compound & space group & system & theory & remark & result \\
\hline
W on ZnO(10-10) & - & - & ML-DFT (r2SCAN) & - & interface energy 1.60 J/m² \\
(Sc,Rb)Ox-inserted amorphous SiO2/HfO2 (inserted cations: 50% Sc, 50% Rb) & - & - & ML-DFT (r2SCAN) & a learned potential made the glass; this method failed a lab check; the HfO2 is largely crystalline & threshold shift -1.118 V \\
K0.5Na0.5TaO3/CaZr0.75Ti0.25O3 heterostructure on NdGaO3(001) & - & - & an ML model of a dielectric-dependent hybrid+SOC & this method failed a lab check & hole barrier from the first layer into the second -0.01 eV \\
La2Mg6Ge3 & P-62m & - & ML-DFT (r2SCAN) & - & resistivity at 300 K 79 μΩ cm \\
gold(100) [Fm-3m]/hafnium diselenide (0001) [P-3m1] interface & - & - & ML-r²SCAN+rVV10 with HSE06 band edges & this method failed a lab check & electron barrier 0.19 eV \\
silver indium telluride (001) [I-42d]/zinc hexafluorostannate (01-12) [R-3] stack & - & - & ML-r²SCAN+rVV10 with HSE06 band edges & - & valence offset (film less substrate) 5.44 eV \\
Sr7Li7TlNi2Bi7S24 & C2/m & - & ML-hybrid DFT (HSE06) & - & estimated band gap 1.17 eV \\
amorphous Hf56B44 oxide & - & - & ML-r²SCAN+rVV10 & a learned potential made the glass & density 6.70 g/cm³ \\
non-crystalline AsTeSe (atomic ratio As:Te:Se = 14:15:71) & - & - & ML-r²SCAN+rVV10 & a learned potential made the glass & density 4.57 g/cm³ \\
HfNb2N2(10-11) surface & P6_3/mmc & - & ML-DFT (PBEsol) & - & work function 3.74 eV \\
Co2Al9(001) [P2_1/c]/magnesium pyrovanadate (001) [P-1] interface & - & - & ML-r²SCAN+rVV10 with HSE06 band edges & this method failed a lab check & electron barrier 0.38 eV \\
magnesium aluminate (111) [Fd-3m]/indium nitride (10-10) [P6_3mc] stack & - & - & ML-r²SCAN+rVV10 & this method failed a lab check & work of separation 2.41 J/m² \\
Zn3MnVN4 & P31m & - & ML-DFT (r2SCAN) & - & bulk modulus 144 GPa \\
K4CdP2 & R-3m & at 300 K & ML-r²SCAN+rVV10 & - & isotopically pure lattice thermal conductivity 1.65 W/(m K) \\
Na3AsS & R3 & - & ML-DFT (PBEsol) & - & estimated band gap 0.72 eV \\
Ti3Y/silica interface & - & - & ML-DFT (r2SCAN) & a learned potential made the glass & unrelaxed work of separation 3.26 J/m² \\
Ca3Ta2O8(11-1) surface & C2/c & from the bulk band edges & ML-DFT (r2SCAN) & - & ionization potential 5.58 eV \\
La2ZrIrP2O2 & P-4m2 & - & ML-DFT (r2SCAN) & - & bulk modulus 100 GPa \\
Ti3Zr/silica interface & - & - & ML-DFT (r2SCAN) & a learned potential made the glass; this method failed a lab check & effective work function 3.72 eV \\
Ba3Ca2Si2N6 & C2/c & Li_Ca defect & ML-hybrid DFT (HSE06) & further charges may be stable & transition level above valence band (0/-1) 0.36 eV \\
tungsten(110)/Sr-terminated orthorhombic perovskite-type strontium stannate (010) stack & - & - & ML-r²SCAN+rVV10 with HSE06 band edges & - & electron barrier -0.17 eV \\
TaNbSiC & P-6m2 & - & ML-DFT (r2SCAN) & - & plasma frequency 4.22 eV \\
Th5As4Te & C2/m & - & ML-DFT (r2SCAN) & - & formation energy -1.58 eV per atom \\
barium hexafluorogermanate (11-20) [R-3m]/germanium(111) [Fd-3m] stack & - & - & ML-r²SCAN+rVV10 with HSE06 band edges & - & valence offset (film less substrate) -6.28 eV \\